Estimates, from a fitted model

Columns: ML-estimated band gap [eV]; ML-estimated linear thermal expansion coefficient [10⁻⁶/K]; ML-estimated rigidity [gigapascals]
Cd0.1Hg0.9Te is 0.15, 5.4, 14
Cs2HgTe2 is 2.5, 27.8, 6.3
Ba2KNb3O10 is 3.3, 11.7, 56
CeLi2P2 is 0.9, 15.7, 38
HgC2O2S0.3F2.7 is 4.3, 29.4, 6.4
LiFe0.91I0.09O2 is 2.0, 14.5, 61
La0.98Fe0.8Mn0.2O3 is 1.8, 10.2, 72
C8Fe3N18Sn3Zn2 is 2.5, 10.0, 32
Na2Se6Sn2Zn is 2.1, 15.1, 10
Eu0.5Ba0.5F2 is 3.8, 18.7, 27
Eu0.07Ho0.93PO4 [I4_1/amd, tetragonal] is 8.1, 5.9, 65
Nd1.97Ce0.03O3 is 4.9, 11.4, 50
Bi3Dy4La3O18Sn3 is 2.7, 9.2, 51
Br3InO9 is 4.8, 35.3, 15
La3Ga0.8Al0.2CuSe7 is 1.9, 11.1, 27
K4GeMoSe5S is 1.7, 27.0, 10
GaGe2KSe6 is 2.3, 14.6, 13
SrHf0.52Ti0.48O3 is 3.5, 8.5, 100
KLuTe2 is 2.5, 18.1, 19
Co2.88Ni0.12O4 is 1.4, 9.0, 74
Ba0.06Eu0.94Zn2P2 is 1.2, 11.6, 43
IPTe is 1.6, 22.6, 12
BrF10H8 is 6.6, 37.0, 5.8
Pr4Si3O12 is 6.1, 9.9, 60
CdGa0.06Al1.94Se4 is 3.0, 8.4, 21
Hg3Rb2Se4 is 2.0, 24.6, 11
HoO4Sb is 4.3, 7.0, 71
AuCuS4 is 0.9, 13.0, 26
Zn0.3Hg0.7S is 1.2, 5.3, 21
SrCu2Si2S7 is 2.7, 11.5, 22
GdSe2Tl is 1.6, 14.6, 22
Na0.8H0.2CN is 5.9, 30.7, 9